A fitted model's guesses for materials that may not exist

ML-HSE06 hybrid DFT run on Ge2TeSe (R3m), Co on Te's site (remark: further charges may be stable) finished: (0/-) thermodynamic transition level above the valence band edge = 0.04 eV
ML-r2SCAN+U run on orthorhombic MgNi2O4 (#57) finished: enthalpy of formation = -1.54 eV atom⁻¹